ML estimates for real and hypothetical materials (not simulated directly).

1. MgRh on InGaP2(110): ML-r2SCAN with HSE06 band edges (remark: this method failed a lab check) electron barrier height 0.9 eV
2. VNi₂Ga/BeTe(001): ML-r2SCAN with HSE06 band edges (remark: this method failed a lab check) electron barrier height 1.9 eV
3. BaGe/InP(001): ML-r2SCAN with HSE06 band edges (remark: this method failed a lab check) electron barrier height 0.1 eV
4. TaPt3 on GaAs(001): ML-r2SCAN with HSE06 band edges (remark: this method failed a lab check) electron barrier height 0.6 eV